Surrogate-model predictions

| compound | functional | remark | W_sep [J/m2] |
|---|---|---|---|
| I41/amd Sn(101) on I-42d CuInSe2(101) | estimated r2SCAN+rVV10 | this method failed a lab check: work of separation | 0.7 |
| Co2FeAl(111)/Mo3Si(100) interface | estimated r2SCAN+rVV10 | - | 4.7 |
| Fm-3m Pt(111) on Im-3m Ir3Ge7(110) | estimated r2SCAN+rVV10 | - | 3.5 |
| FePt(101)/FeBO3(0001) interface | estimated r2SCAN+rVV10 | this method failed a lab check: work of separation | 1.1 |
| Pmmn Cu3Sn(001) on C2/c CaAl4O7(100) | estimated r2SCAN+rVV10 | this method failed a lab check: work of separation | 0.7 |
| Ir3Si(110)/WSi2(110) interface | estimated r2SCAN+rVV10 | - | 5.3 |
| Fm-3m InTe(111) on I4/mmm Gd2BiO2(103) | estimated r2SCAN+rVV10 | - | 0.7 |
| Cr5B3(112)/LaCuO2(01-12) interface | estimated r2SCAN+rVV10 | this method failed a lab check: work of separation | 2.6 |
| P63/mmc Ru(0001) on R-3m KHoS2(0001) | estimated r2SCAN+rVV10 | this method failed a lab check: work of separation | 0.4 |
| P42/mnm MgF2(110) on Pbca PdS2(001) | estimated r2SCAN+rVV10 | - | 0.2 |
| Pm-3m NbRh3(110) on P63/mmc Ti2AlC(0001) | estimated r2SCAN+rVV10 | - | 5.4 |
| LaCd(110)/Zr3Te(110) interface | estimated r2SCAN+rVV10 | - | 2.5 |
| Zr(10-11)/InTe(111) interface | estimated r2SCAN+rVV10 | - | 2.4 |
| I4/mmm NbGa3(001) on Fm-3m Au(111) | estimated r2SCAN+rVV10 | - | 2.5 |
| KH(110)/Bi2O2Te(112) interface | estimated r2SCAN+rVV10 | - | 0.8 |
| Be(10-11)/Ti3AlC2(0001) interface | estimated r2SCAN+rVV10 | - | 4.2 |
| V6Si5(010)/W5Si3(100) interface | estimated r2SCAN+rVV10 | - | 3.1 |
| Pnma PdGe(111) on Fm-3m Co2MnSi(111) | estimated r2SCAN+rVV10 | - | 3.7 |
| P63/mcm Ti5Si3(10-11) on Fm-3m Pd(110) | estimated r2SCAN+rVV10 | - | 5 |
| Fm-3m ThGe(100) on Pm-3m AuZn(110) | estimated r2SCAN+rVV10 | - | 1.9 |
| ScAs(100)/BaWO4(112) interface | estimated r2SCAN+rVV10 | this method failed a lab check: work of separation | 0.8 |
| SrPd5(10-10)/YGe(001) interface | estimated r2SCAN+rVV10 | - | 3.6 |
| Nb3Au(110)/Rh2O3(001) interface | estimated r2SCAN+rVV10 | this method failed a lab check: work of separation | 5.5 |
| YH2(110)/Hf3Si2(100) interface | estimated r2SCAN+rVV10 | - | 2.3 |
| Pnma TiSi(110) on Fm-3m LiI(110) | estimated r2SCAN+rVV10 | this method failed a lab check: work of separation | 0.5 |
| Sb(0001)/RbTmO2(10-14) interface | estimated r2SCAN+rVV10 | this method failed a lab check: work of separation | 0.3 |
| I41/a CaMoO4(101) on Pnma SrCaGe(001) | estimated r2SCAN+rVV10 | - | 0.9 |
| Pd(100)/SiC(100) (F-43m) interface | estimated r2SCAN+rVV10 | this method failed a lab check: work of separation | 5.3 |
| Zn(10-10)/LuTaO4(010) interface | estimated r2SCAN+rVV10 | this method failed a lab check: work of separation | 0.4 |
| Ta2C(01-11)/OsP2(001) interface | estimated r2SCAN+rVV10 | this method failed a lab check: work of separation | 3.5 |
| NbRh3(100)/Mg2V2O7(001) interface | estimated r2SCAN+rVV10 | this method failed a lab check: work of separation | 1.9 |
| Zr(10-11)/IrGe4(10-11) interface | estimated r2SCAN+rVV10 | - | 3.6 |